Estimates for ideal, clean interfaces

formula & method & remark & ideal work of separation (W$_{sep}$) [J/m2] \\
\hline
NiB(111)/Cu$_{2}$CdSiS$_{4}$(010) interface & ML-estimated r²SCAN+rVV10 & this method failed a lab check: work of separation & 0.96 \\
tetragonal PbTiO$_{3}$(210)/BeTe(110) interface & ML-estimated r²SCAN+rVV10 & - & 0.86 \\
Pd$_{3}$Sn(111)/Sn(100) interface & ML-estimated r²SCAN+rVV10 & - & 2.05 \\
NbSe$_{2}$(0001)/BaSi$_{2}$O$_{5}$(100) interface & ML-estimated r²SCAN+rVV10 & this method failed a lab check: work of separation & 0.3 \\